Output of a DFT surrogate for materials that may not exist.

Calculations on the Al_Mg defect in Mg3N2 in Ia-3 (at the allowed chemical potentials that minimize its formation energy) with ML-r²SCAN with HSE06 band edges (remark: further charges may be stable) yield a defect formation energy with EF halfway between the VBM and CBM of -0.6 eV.